Task: estimate the ML-r²SCAN result for BeZn2InGaIr (P6_3/mmc, #194).
Answer: daylight transmittance of a 10 nm film 20.2 %

Task: estimate the ML-r²SCAN result for CaNiO3 (Pnma, #62).
Answer: daylight transmittance of a 10 nm film 45.5 %

Task: estimate the ML-r²SCAN result for Al8Zn3SnPt (Cmmm).
Answer: daylight transmittance of a 10 nm film 12.6 %

Task: estimate the ML-r²SCAN result for BiCo2Ga6Al3 (P6/mmm, #191).
Answer: daylight transmittance of a 10 nm film 11.8 %